The numbers that follow are not calculations or measurements: all are machine-learned estimates of what the specified method would give. Some random noise has been added.

As for interstitial Cl next to Sb incorporated on the Al sublattice (Cl_i–Sb_Al) in alpha-Al2O3 (R-3c), the pair binding energy for neutral pair from neutral constituents (energy released on pairing) with surrogate HSE06 comes out at 5.5 eV.
Modelling the complex formed by a Ru atom occupying a Hf lattice site and a Nb atom occupying a Si lattice site (RuHf–NbSi) in hafnon (hafnium(IV) silicate) with surrogate HSE06, one finds that the association energy (energy cost of separating the pair) for neutral pair from neutral constituents is 5.0 eV.
Checked the surrogate HSE06 pair binding energy (neutral defects, energy released on pairing) for the Li_{Ti}-Br_{O} complex in rutile TiO₂ and got about 4.41 eV.
For reference, the surrogate HSE06 Eb (neutral defects, isolated defects minus complex) for an Al interstitial next to an Au interstitial (Alᵢ–Auᵢ) in zinc-blende GaP (F4̄3m, No. 216) is 1.6 eV.
The surrogate HSE06 number for the E<sub>bind</sub> for neutral pair from neutral constituents (> 0 is attractive) of Nb<sub>i</sub>-Br<sub>O</sub> in beta-Ga<sub>2</sub>O<sub>3</sub> (C2/m, #12) is -1.8 eV.
Going by surrogate HSE06, the defect binding energy (pair and separate parts all uncharged, positive means bound) for a vacancy on the Mo sublattice adjacent to one Be atom in place of a host Mo atom in single-layer MoS$_{2}$ should be 1.2 eV.
Applied to Mo on Ga's site next to interstitial C in β-Ga2O3 (C2/m), surrogate HSE06 gives the complex binding energy (neutral defects, positive means attraction) as 0.7 eV.
System: tungsten-site cobalt neighboring copper at an interstitial site in 2H-tungsten diselenide; functional: surrogate HSE06; association energy (neutral defects, energy cost of separating the pair): 1.6 eV.
